Estimates, from a fitted model

ML-estimated effective electron mass [m₀]:
Ca5Si2As6 | 0.48
ScTeBr (P3m1) | 1.0
MgCd2P2 | 0.12
Cd1.15In1.7Sn0.138Ti0.012O4 | 0.22
Hg0.9Zn0.1Cr2S4 | 0.20
Sr4SiAs4 | 0.48
SmTeCl | 0.42
Zn1.87Sr2.13Se4 | 0.26
AgIn5O8 | 0.23
MgGeP2 | 0.37
Dy1.92La0.08Zr2O7 | 0.8
Y2CdO4 | 0.46
ScGaZn2O5 | 0.37
Sn0.02Pb0.98Se | 0.049
SbS | 0.36
RbI0.91Br0.09 | 0.35
Cr4Ga2Te11Zn2 | 0.9
Y3AlZnS2O5 | 0.56
SnSbCl | 0.34
SbI5 | 0.78
Gd1.98Sm0.02S3 (I-43d, no. 220) | 0.61
Mg0.02Cd1.13In1.7Sn0.15O4 (Fd-3m) | 0.22
TbSBr | 0.9
Zn0.9Cd0.1Se | 0.14
LiFeN | 1.3
LiHg2Cl5 | 0.62
Si0.45Ge0.55 | 0.29
Zn3O2 | 0.26
BeAl2Se4 | 0.41
Ba2SnIrS6 | 1.0
Cd0.05Hg0.95Te | 0.028
BaGd2S4 | 0.62